# Surrogate-model predictions for possibly hypothetical materials (not simulated directly)

Fe2GaC(0001) [#194] by ML-RPBE => E_ads(N) from RPBE -0.51 eV
KAlF4 (potassium aluminium tetrafluoride) [#123], (102) surface by ML-r²SCAN => surface energy per unit area 0.47 J m-2